Surrogate-model predictions

ML-r2SCAN+rVV10 gives the Pt (100) [Fm-3m]/Nb5Si3 (100) [I4/mcm] interface a work of separation W_sep of 5.7 J/m^2.
ML-r2SCAN+rVV10 gives the MoP (10-10) [P-6m2]/HfPdSn (100) [F-43m] interface (remark: this method failed a lab check: work of separation) a work of separation W_sep of 2.5 J/m^2.
ML-r2SCAN+rVV10 gives I-4 Ti3Ge(110) on Im-3m Fe(110) a work of separation W_sep of 4 J/m^2.
ML-r2SCAN+rVV10 gives the Y3Ge4 (001) [Cmcm]/MoO2 (100) [P21/c] interface a work of separation W_sep of 2 J/m^2.
ML-r2SCAN+rVV10 predicts that the TaGe2 (10-10) [P6222]/SiO2 (10-11) [P3221] interface (remark: this method failed a lab check: work of separation) has a work of separation W_sep of 2.4 J/m^2.
ML-r2SCAN+rVV10 predicts that the Rb2Se (110) [Fm-3m]/CdZnTe2 (100) [P-4m2] [zincblende (110)] interface has a work of separation W_sep of 0.5 J/m^2.
ML-r2SCAN+rVV10 gives the KI (100) [Fm-3m]/RuP2 (010) [Pnnm] interface a work of separation W_sep of 0.4 J/m^2.
ML-r2SCAN+rVV10 gives the TiO (20-1) [C2/m]/CaHI (001) [P4/nmm] interface (remark: this method failed a lab check: work of separation) a work of separation W_sep of 0.5 J/m^2.
ML-r2SCAN+rVV10 predicts that the NiCl2 (0001) [R-3m]/Mg4Ta2O9 (0001) [P-3c1] interface has a work of separation W_sep of 0.4 J/m^2.
ML-r2SCAN+rVV10 predicts that the Ta2AlC (0001) [P63/mmc]/CoSi2 (110) [Fm-3m] interface has a work of separation W_sep of 5 J/m^2.
ML-r2SCAN+rVV10 predicts that Fd-3m YNi2(111) on Pm-3m RuAl(100) has a work of separation W_sep of 4.3 J/m^2.
ML-r2SCAN+rVV10 gives the Al (100) [Fm-3m]/Pd13Te3 (100) [Fd-3m] interface a work of separation W_sep of 3.9 J/m^2.
ML-r2SCAN+rVV10 predicts that the Ni2Si (001) [Pnma]/W5Si3 (101) [I4/mcm] interface has a work of separation W_sep of 4.3 J/m^2.
ML-r2SCAN+rVV10 gives the Ag (111) [Fm-3m]/RbI (110) [Fm-3m] interface (remark: this method failed a lab check: work of separation) a work of separation W_sep of 0.4 J/m^2.
ML-r2SCAN+rVV10 predicts that the PrOI (001) [P4/nmm]/OsSi (100) [P213] interface has a work of separation W_sep of 0.6 J/m^2.
ML-r2SCAN+rVV10 predicts that the WP2 (111) [Cmc21]/C (111) [Fd-3m] interface (remark: this method failed a lab check: work of separation) has a work of separation W_sep of 4.6 J/m^2.
ML-r2SCAN+rVV10 predicts that the Zn (0001) [P63/mmc]/Ta (100) [Im-3m] interface has a work of separation W_sep of 3.3 J/m^2.
ML-r2SCAN+rVV10 predicts that the Ca (110) [Fm-3m]/Mo3Si (110) [Pm-3n] interface has a work of separation W_sep of 2.4 J/m^2.
ML-r2SCAN+rVV10 predicts that the Mo3Te4 (01-12) [R-3]/ZrO2 (100) [P42/nmc] interface (remark: this method failed a lab check: work of separation) has a work of separation W_sep of 0.5 J/m^2.
ML-r2SCAN+rVV10 predicts that P-3m1 Ni2In3(0001) on Pm-3m NdHg(110) has a work of separation W_sep of 2 J/m^2.
ML-r2SCAN+rVV10 gives Pm-3m Ba3SnO(110) on Fm-3m Mg2Ge(110) (remark: this method failed a lab check: work of separation) a work of separation W_sep of 0.8 J/m^2.
ML-r2SCAN+rVV10 predicts that the NaI (100) [Fm-3m]/BiOF (001) [P4/nmm] interface has a work of separation W_sep of 0.4 J/m^2.
ML-r2SCAN+rVV10 predicts that R-3m MoB2(10-14) on I4/mcm Zr2Ni(110) has a work of separation W_sep of 4.2 J/m^2.
ML-r2SCAN+rVV10 gives the Co (10-11) [P63/mmc]/Cr2AlC (0001) [P63/mmc] interface a work of separation W_sep of 5.3 J/m^2.